Predictions of a model fitted to DFT (not simulated directly)

Sm2O2(CN2) (P63/mmc)
functional: ML-hybrid DFT (HSE06)
birefringence δ: 0.28

Sc3Al5Te9Se3 (No. 2)
functional: ML-hybrid DFT (HSE06)
birefringence δ: 0.25

LaAlBi2O6 (No. 6)
functional: ML-r²SCAN+U and HSE06
birefringence δ: 0.11

CaMgGeO4 (No. 44)
functional: ML-HSE06, of the electrons alone, at long wavelengths
birefringence δ: 0.04

Pd2O(SO4) (No. 29)
functional: ML-hybrid DFT (HSE06)
birefringence δ: 0.40

CuV(YO4)2 (No. 11)
functional: ML-r²SCAN and HSE06
birefringence δ: 0.40

Cs2Na2Ag3RuO8 (P3)
functional: ML-hybrid DFT (HSE06)
birefringence δ: 0.53

Sr3Ga2Ge4O14 (P321)
functional: ML-r²SCAN, of the electrons alone, at long wavelengths
birefringence δ: 0.03